# Approximate values from a learned model for possibly hypothetical materials (not simulated directly)

We ran an ML model of an optimally tuned hybrid with spin-orbit coupling on CsKIn2Si2O8 (C2/c) and found that its estimated bandgap is 6.25 eV.

When Cs2Ca(SeO3)2 (R-3m) is calculated with ML-HSE06 hybrid DFT, the estimated bandgap is 5.97 eV.

When Cu2SiTeSe2 (Imm2) is calculated with ML-G0W0 with spin-orbit coupling, the estimated bandgap is 0.66 eV.

When AgNaP2Te6 (C2) is calculated with ML-HSE06 hybrid DFT, the estimated bandgap is 0.82 eV.

We ran ML-HSE06 hybrid DFT on CaZr3O7 (Cc) and found that its estimated bandgap is 5.51 eV.

We ran ML-HSE06 hybrid DFT on Ba2SnHg2GeTe8 (P4/nbm) and found that its estimated bandgap is 0.70 eV.

When MgB3O3(OH)5·5H2O (P-1) is calculated with ML-HSE06 hybrid DFT, the estimated bandgap is 7.23 eV.

When Y2CdAg7IrF20 (P-1) is calculated with ML-HSE06 hybrid DFT, the estimated bandgap is 1.34 eV.

We ran ML-HSE06 hybrid DFT on CsRbLu2VGeO6 (P-1) and found that its estimated bandgap is 2.29 eV.

We ran ML-HSE06 hybrid DFT on C28H16Ta4O2S2 (P-1) and found that its estimated bandgap is 2.41 eV.

When Rb2NaZr2TlS6 (C2/c) is calculated with ML-DD-r2SCANH with spin-orbit coupling, the estimated bandgap is 2.50 eV.

When K3RbV2In6O12 (C2) is calculated with ML-HSE06 hybrid DFT, the estimated bandgap is 1.99 eV.

When NaSCCl·2H2O (C2/c) is calculated with ML-HSE06 hybrid DFT, the estimated bandgap is 5.47 eV.

We ran ML-HSE06 hybrid DFT on K9RbIn2PdI10 (C2/m) and found that its estimated bandgap is 1.75 eV.

We ran ML-HSE06 hybrid DFT on MoMnAs (P4/nmm) and found that its estimated bandgap is 0.00 eV.

When InAlBr4 (Pnna) is calculated with ML-HSE06 hybrid DFT, the estimated bandgap is 4.25 eV.

When YZrCoNiSb2 (R3m) is calculated with ML-HSE06 hybrid DFT, the estimated bandgap is 1.05 eV.

We ran ML-HSE06 hybrid DFT on RbHg2GeTe4 (P3121) and found that its estimated bandgap is 1.15 eV.

We ran ML-HSE06 hybrid DFT on Y3P2S (Immm) and found that its estimated bandgap is 0.00 eV.

We ran ML-HSE06 hybrid DFT on Li2Mg3Cl8 (I-42d) and found that its estimated bandgap is 6.86 eV.

When SrHgO2 (R-3m) is calculated with ML-DD-RSH-CAM with spin-orbit coupling, the estimated bandgap is 5.55 eV.

We ran ML-HSE06 hybrid DFT on Gd3Cr2VO9 (P212121) and found that its estimated bandgap is 2.69 eV.

When Zn3Al2Ge3As8 (I-43m) is calculated with ML-HSE06 with spin-orbit coupling, the estimated bandgap is 0.93 eV.

We ran ML-HSE06 hybrid DFT on BaCaMg3Pb3O16 (I-4m2) and found that its estimated bandgap is 2.33 eV.

When PuO2(NO3) (P-3m1) is calculated with ML-HSE06 hybrid DFT, the estimated bandgap is 3.32 eV.

We ran ML-HSE06 hybrid DFT on KRb2VF5 (Immm) and found that its estimated bandgap is 3.01 eV.

We ran ML-HSE06 hybrid DFT on GaNiFSn (F-43m) and found that its estimated bandgap is 0.00 eV.

We ran ML-HSE06 hybrid DFT on Ti8Sn3TeSe6 (P-31m) and found that its estimated bandgap is 0.00 eV.

When Li2Ho2SeS3 (P21/m) is calculated with ML-HSE06 hybrid DFT (remark: 4f levels left out), the estimated bandgap is 2.53 eV.

When BaAgSF (Ibam) is calculated with ML-HSE06 hybrid DFT, the estimated bandgap is 2.61 eV.

When Sr3ZnO4 (P-43m) is calculated with ML-GW (G0W0 from r2SCAN), the estimated bandgap is 3.79 eV.

We ran ML-HSE06 hybrid DFT on LaSbO4 (P21/c) and found that its estimated bandgap is 4.75 eV.